ML-HSE06 predicts that $\mathrm{Sc_{Se}}$ in monoclinic Sc$_{3}$Rb$_{3}$PoSe$_{5}$ (Cm, No. 8) (remark: further charges may be stable) has a transition level above valence band (0/-1) of 1.43 eV.